Properties predicted by machine learning for known or invented materials.

ML-r²SCAN+rVV10 run on Ga(010) on a TaN-terminated ε-Fe2N-type Ta2N(−12−11) substrate (remark: this method failed a lab check) finished: work of separation = 2.81 J/m²